Rough figures, taken from calculations and perturbed at random

{"formula": "wurtzite AlN", "sg": "P63mc", "case": "first-neighbour pair formed by O occupying one N site and Hf at a site normally held by Al", "xc": "approximate HSE06", "neutral-state association energy [eV]": 1.51}
{"formula": "cubic BAs", "case": "As_B-Si_B pair", "xc": "approximate HSE06", "binding energy (positive if they attract) (As_B(0) + Si_B(+1) + 2 e⁻ → As_B–Si_B(-1)) [eV]": 0.89}
{"formula": "beta-Ga2O3", "sg": "C2/m", "case": "one Ti atom in place of a host Ga atom and C on the O sublattice on neighbouring sites", "xc": "approximate HSE06", "binding energy of the complex formed via C_O(-1) + Ti_Ga(0) → C_O–Ti_Ga(-1) [eV]": 1.02}
{"formula": "zinc-blende GaP", "case": "one H atom in an interstitial position with the Cd_Ga substitutional defect as its nearest neighbour", "xc": "approximate HSE06", "binding energy for E_F pinned at mid-gap [eV]": 0.79}
{"formula": "α-Al2O3", "case": "nearest-neighbor pair of lanthanum at an aluminum site and a fluorine atom occupying an oxygen site", "xc": "approximate HSE06", "remark": "some electrons of F_O–La_Al(-2) may be the host's own", "binding energy of the pair in charge state -2 [eV]": 2.19}
{"formula": "zinc-blende ZnS", "case": "Ag_Zn-H_i pair", "xc": "approximate HSE06", "pair binding energy for a Fermi level at the valence band's top [eV]": 0.65}
{"formula": "hafnon (HfSiO4)", "case": "complex of a B_Si substitution and a hydrogen atom at an interstitial site", "xc": "approximate HSE06", "binding energy of the complex formed via B_Si(0) + H_i(+1) → B_Si–H_i(+1) [eV]": 0.8}
{"formula": "4H-SiC", "sg": "P63mc", "case": "complex of substitutional gallium on the silicon sublattice and a Ga_Si substitution", "xc": "approximate HSE06", "binding energy with the Fermi level at the conduction band's bottom [eV]": -0.31}
{"formula": "monoclinic HfO2", "case": "Sn_Hf-F_i complex", "xc": "approximate HSE06", "remark": "Sn_Hf–F_i(+1) can rearrange into a lower defect; Sn_Hf–F_i(+1) is lower with its parts further apart; Sn_Hf–F_i can rearrange into a lower defect; F_i(+1) can rearrange into a lower defect; F_i can rearrange into a lower defect", "defect-pair binding energy for Sn_Hf(0) + F_i(+1) → Sn_Hf–F_i(+1) [eV]": -0.01}
{"formula": "rhombohedral LaAlO3", "sg": "R-3c", "case": "1NN complex of a single Al vacancy with a single Ca atom replacing La", "xc": "approximate HSE06", "defect-pair binding energy for Ca_La(-1) + v_Al(-3) → Ca_La–v_Al(-4) [eV]": -0.48}
{"formula": "diamond-cubic Ge", "case": "In on Ge's site next to In on Ge's site", "xc": "approximate HSE06", "defect-pair binding energy for In_Ge(-1) + In_Ge(-1) → In_Ge–In_Ge(-2) [eV]": -0.63}
{"formula": "silicon", "case": "Zn on Si's site next to interstitial H", "xc": "approximate HSE06", "binding energy associated with Zn_Si(-2) + H_i(+1) → Zn_Si–H_i(-1) [eV]": 2.21}
{"formula": "wurtzite ZnO", "sg": "P63mc", "case": "Mg on Zn's site next to a vacancy of O", "xc": "approximate HSE06", "reaction energy gain for Mg_Zn(0) + v_O(+2) → Mg_Zn–v_O(+2) [eV]": -0.08}
{"formula": "diamond", "case": "Al replacing a C atom beside an Al_C substitution", "xc": "approximate HSE06", "pair binding energy at total charge -2 [eV]": -3.63}
{"formula": "fluorite CaF2", "case": "vacancy on the Ca site beside a vacant Ca site", "xc": "approximate HSE06", "remark": "the host may rearrange around v_Ca–v_Ca(-2)", "defect-pair binding energy for v_Ca(-1) + v_Ca(-1) → v_Ca–v_Ca(-2) [eV]": 1.26}
{"formula": "rock-salt MgO", "case": "Ti substituting for Mg beside F in place of one O atom", "xc": "approximate HSE06", "charge-neutral pair binding energy [eV]": 0.24}
{"formula": "zinc-blende GaAs", "case": "O on the As site paired with O in place of one As atom", "xc": "approximate HSE06", "remark": "the host may rearrange around O_As–O_As(0)", "binding energy of the neutral pair [eV]": 1.68}
{"formula": "beta-Si3N4", "sg": "P63/m", "case": "Al replacing a Si atom next to Hf replacing a Si atom", "xc": "approximate HSE06", "remark": "some electrons of Al_Si–Hf_Si(-2) may be the host's own", "binding energy (positive if they attract) (Al_Si(-1) + Hf_Si(-1) → Al_Si–Hf_Si(-2)) [eV]": -0.95}
{"formula": "wurtzite GaN", "case": "nearest-neighbour configuration of the Ge_Ga substitutional defect and one H atom in an interstitial position", "xc": "approximate HSE06", "binding energy with the Fermi level at mid-gap [eV]": -0.43}
{"formula": "bulk hexagonal BN", "case": "H interstitial next to an extra, interstitial H atom", "xc": "approximate HSE06", "binding energy (positive if they attract) (Fermi level at the conduction band's bottom) [eV]": -0.81}
{"formula": "2H-WS2", "sg": "P63/mmc", "case": "single S vacancy directly beside the S vacancy", "xc": "approximate HSE06", "fixed-charge binding energy for v_S(0) + v_S(0) → v_S–v_S(0) [eV]": -0.38}
{"formula": "2H-WSe2", "case": "vacancy left by a missing W atom adjacent to the Mo-on-W substitution", "xc": "approximate HSE06", "binding energy (positive if they attract) (Fermi level at the conduction band's bottom) [eV]": -0.15}
{"formula": "m-ZrO2", "case": "La_Zr-F_i pair", "xc": "approximate HSE06", "remark": "the host may rearrange around La_Zr–F_i(0); the host may rearrange around F_i(0); F_i can rearrange into a lower defect", "binding energy, neutral complex from neutral partners [eV]": 2.49}
{"formula": "tetragonal SrTiO3", "case": "1NN complex of Sc occupying one Ti site with one Na atom in place of a host Sr atom", "xc": "approximate HSE06", "remark": "sensitive to the host's soft mode; the perfect host can distort, which the reference lacks; the host may rearrange around Na_Sr–Sc_Ti(0)", "stabilization energy of the pair in Na_Sr(-1) + Sc_Ti(-1) + 2 h⁺ → Na_Sr–Sc_Ti(0) [eV]": 0.53}
{"formula": "In0.5Ga0.5As, with In and Ga in alternate (001) planes (the real alloy is mostly random)", "case": "substitutional Te on the As sublattice next to Te in place of one As atom", "xc": "approximate HSE06", "binding energy when E_F lies at the valence band's top [eV]": -0.18}